Neural-network predictions for known or invented materials (not first-principles results).

Compound & Functional & Remark & Electron barrier from the first layer into the second [eV] \\
\hline
GaSb/ZnTe₀.₇₅S₀.₂₅ grown on ZnTe(001) & ML-HSE06 + spin-orbit coupling & this method failed a lab check & 0.2 \\